Estimated by a model fitted to DFT

A Se_O substitution beside substitutional Li on the Zr sublattice in Hf0.5Zr0.5O2 in hafnia's polar orthorhombic form, with Hf and Zr in alternate (001) planes was studied in ML-predicted HSE06, where its defect-pair binding energy for Li_Zr(-3) + Se_O(+2) → Li_Zr–Se_O(-1) equals 2.71 eV. Within ML-predicted r2SCAN, B on the Ir site paired with a Ir vacancy in Ir (fcc) is found to have a diffusion barrier of 1.61 eV. Within ML-predicted HSE06, a nearest-neighbor pair of tin replacing a hafnium atom and copper in place of one hafnium atom in monoclinic HfO2 is found to have a fixed-charge binding energy (q = 0) of 0.22 eV. Ga on Be's site next to K on Be's site in wurtzite BeO was studied in ML-HSE06, where its Fermi-level-dependent binding energy at mid-gap equals 0.73 eV. The nearest-neighbour pair of one Ga atom in place of a host O atom and a single Cu interstitial in alpha-Al2O3 was studied in estimated HSE06 (remark: shallow levels aren't counted), where its 0/-1 charge-state transition energy above the VBM equals 5.76 eV. The Ge_Si substitutional defect in the first coordination shell of the N_i defect in quartz (SiO2) (space group P3221) was studied in ML-HSE06, where its energy released by the reaction Ge_Si(0) + N_i(-1) → Ge_Si–N_i(-1) equals 0.33 eV. Fe migration by the vacancy mechanism in ZnO (space group P63mc) (wurtzite, on Zn's site, paired with a vacancy of Zn, charge -2) was studied in ML-estimated HSE06, where its hopping barrier for long-range diffusion equals 1.1 eV. Within ML-HSE06, Be at a site normally held by Si as a nearest neighbour of Ga at a site normally held by Si in ZrSiO4 (space group I41/amd) (remark: shallow levels aren't counted) is found to have a transition level above valence band (0/-1) of 1.19 eV.